{"compound": "β-barium pentafluoroaluminate", "method": "ML-DFT-r2SCAN", "r2SCAN gap without SOC [eV]": 8.28}
{"compound": "CrCuO8W2", "space_group": "C2/c, No. 15", "method": "ML-DFT-r2SCAN", "r2SCAN gap without SOC [eV]": 0.70}
{"compound": "Na2TiCd2SnF12", "space_group": "Cmmm", "method": "ML-DFT-r2SCAN", "r2SCAN gap without SOC [eV]": 2.76}
{"compound": "Na2ZrCl6", "space_group": "R-3", "method": "ML-DFT-r2SCAN", "r2SCAN gap without SOC [eV]": 4.01}
{"compound": "LaMg3O8STeTm", "space_group": "P21/c, No. 14", "method": "ML-DFT-r2SCAN", "remark": "4f levels left out", "r2SCAN gap without SOC [eV]": 3.29}
{"compound": "Ag2CdP2S8Sc2", "space_group": "Cmm2, No. 35", "method": "ML-DFT-r2SCAN", "r2SCAN gap without SOC [eV]": 1.64}
{"compound": "K2Mg2O3", "space_group": "P21/c", "method": "ML-DFT-r2SCAN", "r2SCAN gap without SOC [eV]": 3.51}
{"compound": "Ba2KNb3O10", "space_group": "P4/mmm, No. 123", "method": "ML-DFT-r2SCAN", "r2SCAN gap without SOC [eV]": 1.86}
{"compound": "H4NO4RbS", "space_group": "Pnma, No. 62", "method": "ML-DFT-r2SCAN", "r2SCAN gap without SOC [eV]": 5.74}
{"compound": "AgBS2", "space_group": "Pna21, No. 33", "method": "ML-DFT-r2SCAN", "r2SCAN gap without SOC [eV]": 2.70}
{"compound": "YLuMnPdO7", "space_group": "Pm", "method": "ML-DFT-r2SCAN", "r2SCAN gap without SOC [eV]": 0.87}
{"compound": "BaNp2O4", "space_group": "P-6m2, No. 187", "method": "ML-DFT-r2SCAN", "r2SCAN gap without SOC [eV]": 0.47}
{"compound": "NiGa2O4 (nickel gallate)", "space_group": "Imma, No. 74", "method": "ML-DFT-r2SCAN", "r2SCAN gap without SOC [eV]": 1.52}
{"compound": "InNbO6W", "space_group": "P-1, No. 2", "method": "ML-DFT-r2SCAN", "r2SCAN gap without SOC [eV]": 1.94}
{"compound": "NH4Al(BH4)4", "space_group": "Fddd", "method": "ML-DFT-r2SCAN", "r2SCAN gap without SOC [eV]": 6.73}
{"compound": "Na3HgSr2Sb2As", "space_group": "Amm2", "method": "ML-DFT-r2SCAN", "r2SCAN gap without SOC [eV]": 0.69}
{"compound": "Br7Ca6PTe", "space_group": "Pnma, No. 62", "method": "ML-DFT-r2SCAN", "r2SCAN gap without SOC [eV]": 2.66}
{"compound": "CdCl8Cs6", "space_group": "Fm-3m, No. 225", "method": "ML-DFT-r2SCAN", "r2SCAN gap without SOC [eV]": 4.61}
{"compound": "RbAsSe3", "space_group": "P21", "method": "ML-DFT-r2SCAN", "r2SCAN gap without SOC [eV]": 1.38}
{"compound": "CsGaMo2O8", "space_group": "P-3m1", "method": "ML-DFT-r2SCAN", "r2SCAN gap without SOC [eV]": 4.52}
{"compound": "BaF2O6Tl4", "space_group": "P21/c, No. 14", "method": "ML-DFT-r2SCAN", "r2SCAN gap without SOC [eV]": 0.52}
{"compound": "Si13H10CrO5", "space_group": "P-1", "method": "ML-DFT-r2SCAN", "r2SCAN gap without SOC [eV]": 1.79}
{"compound": "Al3CaO7Y", "space_group": "Cmm2, No. 35", "method": "ML-DFT-r2SCAN", "r2SCAN gap without SOC [eV]": 5.00}
{"compound": "As4CaO21Sr6Zr2", "space_group": "Cm, No. 8", "method": "ML-DFT-r2SCAN", "r2SCAN gap without SOC [eV]": 4.23}